cubic Ra2MnH6 (Fm-3m) by ML-r²SCAN -> J_s 0.105 T
cubic Hf7TaTi3Pt28Rh8 (F-43m) by ML-r²SCAN -> average volume per atom 15.6 Å^3/atom
Hf3Ni2ZnAl3 (P2/m) by ML-r²SCAN -> absorption cross section per particle volume (C_abs/V) for a small sphere immersed in water, 400 to 700 nm 13.6 μm²/μm³
rhombohedral NaPdZn2 (R-3m) by ML-r²SCAN -> rms electron group velocity at E_F 9.4 ×10⁵ m/s
triclinic Cs8K7Sn14Sb14P (P-1) by ML-r²SCAN+rVV10 -> gap to the next-higher conduction band 0.12 eV
monoclinic Pt3ReBi (C2/m) by ML-r²SCAN -> imaginary part of the dielectric constant due to interband transitions at 5 eV 9.5
cubic Ni2Pd2Pt3Au (I23) by ML-r²SCAN -> reflectance (λ = 450 nm) 63.0 %
rhombohedral Ca2Pd3Ga (R-3m) by ML-r²SCAN -> vibrational zero-point energy 25.6 meV atom⁻¹